Approximate values from a learned model:

Crystal  Theory  Remark  Unrelaxed work of adhesion [J m-2]
amorphous ZrO2 covered by In3Al  ML-DFT-r2SCAN  a learned potential made the glass  0.99
amorphous SiO2 covered by crystalline HfTaN2  ML-DFT-r2SCAN  a learned potential made the glass  0.62
amorphous HfO2 covered by In3Ru  ML-DFT-r2SCAN  a learned potential made the glass  0.48
amorphous ZrO2 covered by BaMo  ML-DFT-r2SCAN  a learned potential made the glass  2.66
amorphous HfO2 covered by Mo3W  ML-DFT-r2SCAN  a learned potential made the glass  2.75
amorphous ZrO2 covered by As3Hf, interfacial oxygen 4.5 nm⁻²  ML-DFT-r2SCAN  a learned potential made the glass  3.58
amorphous HfSiO4 covered by crystalline YZr  ML-DFT-r2SCAN  a learned potential made the glass  3.32
amorphous ZrO2 covered by CdRh  ML-DFT-r2SCAN  a learned potential made the glass  0.79